Estimates from a network trained on simulations.

Within ML-HSE, Ti₂WN (space group P6₃/mmc, no. 194) is found to have a predicted band gap of 0.00 eV.

Within ML-HSE, KPdBr₃Cl₂ (space group I4₁/a, no. 88) is found to have a predicted band gap of 1.45 eV.

TiSr₇O₁₆ (space group Cmmm, no. 65) was studied in ML-HSE, where its predicted band gap equals 4.17 eV.

Within ML-HSE, TlInO2(OH)2 (space group Pm) is found to have a predicted band gap of 2.19 eV.